At the ML-r2SCAN+U and HSE06 level, orthorhombic NiTeO₄ (space group Imma) shows a high-frequency dielectric constant ε∞ of 3.64.

According to ML-r2SCAN, the (110) surface plane of tetragonal potassium zinc telluride (KZnTe₂) (space group I4̄m2) has a surface energy of 0.19 J/m^2.

According to ML-r2SCAN+rVV10 with HSE06 band edges, the Bi₂Te₃ monolayer/1T-TaSe₂ interface (remark: this method failed a lab check) has a Schottky barrier to the conduction band of -0.08 eV.

At the ML-PBEsol level, orthorhombic NIr₂B₂ (space group Amm2) shows a ΔEf of -0.30 eV/atom.

At the ML-r2SCAN+rVV10 level, melt-quenched amorphous Nb₂O₅–La₂O₃–HfO₂ (42.2 mol% Nb₂O₅, 30.2 mol% La₂O₃, 27.6 mol% HfO₂) (remark: a learned potential made the glass) shows an elastic modulus (E) of 84 GPa.

At the ML-r2SCAN level, a-SiO₂/(Cs,Y)Ox/a-HfO₂ (Cs:Y = 75:25 in the interlayer) (remark: a learned potential made the glass; this method failed a lab check; the HfO2 is largely crystalline) shows a threshold voltage shift ΔVth of -1.790 V.

At the ML-r2SCAN level, Fe3Ti on amorphous SiO2 (remark: a learned potential made the glass) shows an unrelaxed interfacial separation energy per unit area of 2.28 J/m^2.

At the ML-r2SCAN+rVV10 level, the CsCl-type TlCl(100)/cubic Li₂AgSb(100) interface (remark: this method failed a lab check) shows a work of separation (WoS) of 0.49 J/m^2.

According to ML-r2SCAN with HSE06 band edges, P_{As} in monoclinic titanium iridium bismuth arsenide (Ti₂Ir₂BiAs) (space group Pm) (in the growth that favours it most) (remark: further charges may be stable) has a defect formation energy with EF halfway between the VBM and CBM of 0.45 eV.

At the ML-r2SCAN+rVV10 level, triclinic ZrTi₂AlCrS₉ (space group P1̄) (remark: without LO-TO splitting) shows a highest phonon wavenumber at q = 0 (without LO–TO splitting) of 402 cm^-1.

At the ML-r2SCAN level, the InBi/Si(100) interface, with interfacial Hf shows an energy per unit interface area of 0.63 J/m^2.

At the ML-r2SCAN+rVV10 with HSE06 band edges level, the cubic C(111)/γ-Ca₃P₂O₈(0001) heterointerface shows a valence-band edge of C above that of Ca₃P₂O₈ of -0.59 eV.

At the ML-r2SCAN+rVV10 with HSE06 band edges level, Si_{Ga} in rhombohedral gallium aluminum antimonide (GaAlSb₂) (space group R3m) (remark: further charges may be stable) shows a trap level Et − Ev (+/0) of 1.04 eV.

At the ML-DD-r2SCANH with spin-orbit coupling level, C16H16O4S (space group P-1) shows an estimated bandgap of 5.65 eV.

According to ML-r2SCAN with HSE06 band edges, Ti2N on CdTe(001) (remark: this method failed a lab check) has a Schottky barrier to the conduction band of 0.35 eV.

At the ML-evGW0 level, beta-zirconium nitride bromide shows an estimated bandgap of 3.01 eV.

At the ML-r2SCAN level, NbSbO5 (space group C2/c) shows a mh* of 2.01 m_e.

According to ML-r2SCAN, the (101̄1) surface plane of trigonal TlSrIO₆ (space group P312) has an ionization potential of 6.30 eV.

At the ML-r2SCAN+U level, trigonal Y₁₅TmCd₄Pb₆O₄₀ (space group P3̄) shows a compression modulus of 144 GPa.

According to ML-r2SCAN+U, RaRuO3 (space group Pna21) has an estimated bandgap of 0.76 eV.

At the ML-r2SCANh level, Ba3TmRu2O9 (space group P63/mmc) shows a static dielectric constant of 23.9.

According to ML-HSE06 with spin-orbit coupling where it matters, averaged at 300 K, over all directions, hexagonal potassium hafnium zirconium oxide (K₆HfZr₂O₉) (space group P6̄m2) (carriers: both) has a ⟨mh*⟩ (HSE06) of 2.51 m_e.

According to ML-HSE06 + SOC, the GaSb/AlGaSb (Al content 87.5%) heterojunction grown on In₀.₂₅Al₀.₇₅As(001) (remark: this method failed a lab check) has a conduction-band edge of Al₀.₈₇₅Ga₀.₁₂₅Sb above that of GaSb of -0.17 eV.

According to ML-r2SCAN+rVV10, amorphous Te35Ge13Se52 (remark: a learned potential made the glass) has an elastic modulus (E) of 15.8 GPa.

According to ML-r2SCAN, tetragonal Cs₂K₂TeO₅ (space group P4₂/mnm) (remark: without LO-TO splitting) has a highest phonon wavenumber at q = 0 (without LO–TO splitting) of 707 cm^-1.

According to ML-r2SCAN, melt-quenched amorphous Ge₄₀Te₂₄S₃₆ (at.%) (remark: a learned potential made the glass) has a static dielectric constant of 15.1.

At the ML-r2SCAN+rVV10 with HSE06 band edges level, the brownmillerite Ba₂In₂O₅(100)/wurtz-stannite Cu₂HgSiS₄(110) heterointerface shows a valence-band edge of Ba₂In₂O₅ above that of Cu₂HgSiS₄ of -0.12 eV.

At the ML-r2SCAN level, tetragonal sodium lithium uranium selenide (NaLiU₂Se₅) (space group I4/mcm) shows a conduction-band effective mass of 7.2 m_e.

According to ML-r2SCAN, Ti10Ge3As3 (space group P-62m) has an estimated bandgap of 0.00 eV.

At the ML-r2SCAN level, a dilute Al impurity in metallic silver shows a dissolution energy from the elemental solute of -0.16 eV.

According to ML-HSE06, rhombohedral Cd₃Ag₆Ge₃Bi₄S₁₈ (space group R3̄m) has an estimated bandgap of 1.27 eV.

According to ML-RPBE, the (104) surface plane of tetragonal intermetallic Fe₅Mg₃ (space group P4/mmm) has an E_ads of COOH (RPBE) of -1.38 eV.